Estimates, from a fitted model

At room temperature the ML-estimated atomic volume of YRb$_2$CsF$_6$ is approximately 21.6 Å³.
At room temperature the ML-estimated atomic volume of TlMn$_3$Sb$_2$Br$_3$ (Pbcm) is approximately 29.9 Å³.
At room temperature the ML-estimated atomic volume of ReH$_9$N$_4$WO$_3$ is approximately 10.61 Å³.
At room temperature the ML-estimated atomic volume of YGe$_2$Pt$_2$ is approximately 17.21 Å³.
At room temperature the ML-estimated atomic volume of Si$_6$H$_9$O$_4$F is approximately 13.28 Å³.
At room temperature the ML-estimated atomic volume of InH$_9$N$_3$Br$_3$ is approximately 13.88 Å³.